These calculated values have been blurred a little, so none is exact

{"formula": "polar orthorhombic HfO2", "case": "Cu interstitial with charge +2, unpaired electrons: 1", "xc": "approximate r2SCAN", "migration barrier (along [0 0 1]) [eV]": 1.85}